Estimates from a network trained on simulations

When KS6U2 (#155) is calculated with ML-r2SCAN shifted to the HSE06 gap, the ideal solar cell efficiency for a 0.5 μm thick absorber with direct absorption only is 27.7 %.
We ran ML-DFT-r2SCAN on Ce2Co17N3 (#166) and found that its ρλ figure of merit along the worst transport axis is 31.6 ×10⁻¹⁶ Ω m².
When Hf4MgPSe9Sn2 (#12) is calculated with ML-DFT-r2SCAN, the ρλ figure of merit along the worst transport axis is 182 ×10⁻¹⁶ Ω m².
When Be2CaN2 (#164) is calculated with ML-DFT-r2SCAN, the band gap Eg neglecting spin-orbit coupling (r2SCAN) is 2.72 eV.